{"compound": "silicon magnesium oxynitride glass (Mg/(Si+Mg) = 0.48, N/(N+O) = 0.21)", "method": "ML-DFT-r2SCAN", "remark": "a learned potential made the glass", "formation energy [eV/atom]": -2.50}
{"compound": "Cr2Th3C6", "space_group": "I4/mmm", "system": "(105) surface plane", "method": "ML-DFT-r2SCAN", "work function [eV]": 3.06}
{"compound": "Zn2Sn2As3P", "space_group": "C2", "system": "Al_Sn", "method": "ML-DFT-HSE06", "remark": "further charges may be stable", "transition level above valence band (0/-1) [eV]": 0.02}
{"compound": "Zr8O3C", "space_group": "C2/m", "system": "(110) surface", "method": "ML-DFT-r2SCAN", "surface energy [J/m²]": 1.85}
{"compound": "Al2P6IrO20", "space_group": "P2_1/m", "method": "ML-DFT-r2SCAN", "mean linear thermal expansion at 300 K [ppm/K]": 7.2}
{"compound": "Si1−xGex (x = 0.25)/Si1−xGex (x = 0.625) heterostructure (substrate: Ge(001))", "method": "ML-HSE06 with spin–orbit coupling", "remark": "this method failed a lab check", "hole barrier from the first layer into the second [eV]": -0.19}
{"compound": "KLi2BO3", "space_group": "Pmmn", "system": "O migration by the vacancy mechanism, charge: -2, path: the easiest", "method": "ML-r²SCAN on a learned potential's paths", "migration barrier [eV]": 0.71}
{"compound": "La2Ni2Zn", "space_group": "P-1", "system": "(10-1) surface plane", "method": "ML-RPBE", "adsorption energy of O by RPBE [eV]": -2.13}
{"compound": "silicon aluminum yttrium oxynitride glass (Al/(Si+Al+Y) = 0.34, Y/(Si+Al+Y) = 0.05, N/(N+O) = 0.15)", "method": "ML-r²SCAN+rVV10", "remark": "a learned potential made the glass", "formation energy [eV/atom]": -2.75}
{"compound": "Fm-3m YB12(110)/C2/c Nb2O5(001)", "method": "ML-r²SCAN+rVV10", "remark": "this method failed a lab check", "work of separation [J/m²]": 1.88}
{"compound": "Fm-3m HoTe(100)/I4/mmm Sr3Ti2O7(001) interface", "method": "ML-r²SCAN+rVV10 with HSE06 band edges", "remark": "this method failed a lab check; 4f levels left out", "electron barrier [eV]": -0.01}
{"compound": "Mg3Al6SiGe2As12", "space_group": "Cc", "system": "Se_As", "method": "ML-r²SCAN with HSE06 band edges", "remark": "further charges may be stable", "transition level above valence band (+1/0) [eV]": 1.59}